Estimates, from a fitted model

# ML-estimated bulk modulus [GPa]; ML-estimated rigidity modulus [GPa]; ML-estimated Debye temperature [K]; ML-estimated average volume per atom [Å³]
GeSb3 is 41.7 23 210 27.4
Y3CrN4 is 154 100 540 13.45
Zn0.83Fe0.17Se is 59 26 260 22.7
TbTeBr (P3m1) is 25.9 14 160 33.7
Pb0.97Yb0.03S is 53 29 190 26.1
Yb2Nb6SnS19 is 59 28 270 21.0
Dy2Mg3V2Bi2O14 is 84 42 360 13.45
Fe2.925Ca0.081Mn0.0635La0.0055Al1.9Si3O12 is 179 90 710 9.60
ZnPtCl6 is 24.2 12 190 23.0
Ta0.9Sc0.1Al3 is 128 100 520 16.05
Os2Pt is 361 200 410 14.27
BaB5 is 142 130 750 11.68
Tb2Se3 is 75 34 240 24.7
Fe3AlPt2 is 196 70 320 13.69
Ta0.9Mo0.1N is 331 190 490 10.85
K3InPdCl8 is 18.1 9 190 27.1
K4Fe2O5 (C2/c) is 47.6 18 320 17.20
Nd3AsO7 is 130 62 420 14.12
Pr3Y2B3O12 is 145 61 470 12.62
Al2Be is 87 59 660 14.33
Ho4Bi2Pb4O17 is 136 58 320 13.93
ZrCO4 is 177 75 620 10.28
YbCuAs is 79 42 260 18.82
Ag2RhO3 is 126 25 240 12.83